Predictions of a model fitted to DFT for possibly hypothetical materials (not simulated directly)

We ran ML-r2SCAN+D3 on melt-quenched amorphous Ge–Si–Se (27 at.% Ge, 7 at.% Si and 66 at.% Se) (remark: a learned potential made the glass) and found that its estimated gap without tail states is 1.7 eV.

We ran ML-r2SCAN+rVV10 on melt-quenched amorphous Sn–S (6 at.% Sn and 94 at.% S) (remark: a learned potential made the glass) and found that its density is 2.3 g/cm³.

We ran ML-HSE on Eu2PdBr (P21/m) and found that its estimated band gap is 0.0 eV.

When Ca₂Cl₃F₃H₂ (P2₁/c, monoclinic) is calculated with ML-r²SCAN, the mean electron effective mass is 0.5 m_e.